Neural-network predictions for possibly hypothetical materials.

Hg₃Te₂IBr in C2/m, No. 12 by ML-r2SCAN+rVV10 shifted to the HSE06 gap → efficiency of an ideal solar cell 0.5 μm thick by direct absorption 14.3 %
Sr₄Sn₂HgSb₄Ir₂ in C2, No. 5 by ML-r2SCAN shifted to the HSE06 gap → efficiency of an ideal solar cell 0.5 μm thick by direct absorption 13.3 %
pyrochlore Hf₂Gd₂O₇ by ML-r2SCAN shifted to the HSE06 gap → efficiency of an ideal solar cell 0.5 μm thick by direct absorption 0.0 %
Ca₃Co₃Nb₄O₁₆ in P2₁/c, No. 14 by ML-r2SCAN+U shifted to the HSE06 gap → efficiency of an ideal solar cell 0.5 μm thick by direct absorption 0.6 %
kagome-staircase V₂Ni₃O₈ by ML-r2SCAN+U shifted to the HSE06 gap → efficiency of an ideal solar cell 0.5 μm thick by direct absorption 0.4 %
AgK₃S₂O₈ in P3̄1m, No. 162 by ML-r2SCAN shifted to the HSE06 gap → efficiency of an ideal solar cell 0.5 μm thick by direct absorption 0.0 %
Mg3TeO6 in R-3 by ML-r2SCAN shifted to the HSE06 gap → efficiency of an ideal solar cell 0.5 μm thick by direct absorption 0.0 %
Ga₂ZnI₈ in C2/m, No. 12 by ML-r2SCAN shifted to the HSE06 gap + spin-orbit coupling → efficiency of an ideal solar cell 0.5 μm thick by direct absorption 7.8 %
C₂₁H₂₁ClSn in R3, No. 146 by ML-r2SCAN+rVV10 shifted to the HSE06 gap → efficiency of an ideal solar cell 0.5 μm thick by direct absorption 0.0 %
V3Cr3H6O13 in P63/mmc by ML-r2SCAN+rVV10 shifted to the HSE06 gap → efficiency of an ideal solar cell 0.5 μm thick by direct absorption 9.9 %
NiAlCsF₆ in Imma, No. 74 by ML-r2SCAN+U shifted to the HSE06 gap → efficiency of an ideal solar cell 0.5 μm thick by direct absorption 0.0 %
Be₂KRb₃F₈ in P3̄m1, No. 164 by ML-r2SCAN shifted to the HSE06 gap → efficiency of an ideal solar cell 0.5 μm thick by direct absorption 0.0 %